- CuSbAs [Pna2_1, #33], (010) facet: ML-r2SCAN meta-GGA surface energy 0.43 J/m²